Estimated by a model fitted to DFT

{"compound": "c-Si", "system": "vacancy on the Si sublattice in the first coordination shell of the Na_i defect", "method": "ML-HSE06", "binding energy of the +1 complex [eV]": 0.53}
{"compound": "β-SiC", "system": "Cu at an interstitial site immediately neighbouring Sb on the C sublattice", "method": "ML-HSE06", "energy released by the reaction Sb_C(+1) + Cu_i(-1) → Sb_C–Cu_i(0) [eV]": 0.76}
{"compound": "germanium", "system": "Te on Ge's site next to a vacancy of Ge", "method": "ML-HSE06", "binding energy (positive if they attract) (Te_Ge(+2) + v_Ge(-1) → Te_Ge–v_Ge(+1)) [eV]": 1.75}
{"compound": "bixbyite In2O3", "space_group": "Ia-3", "system": "C_In-N_i pair", "method": "ML-estimated HSE06", "binding energy associated with C_In(+2) + N_i(+2) → C_In–N_i(+4) [eV]": 1.41}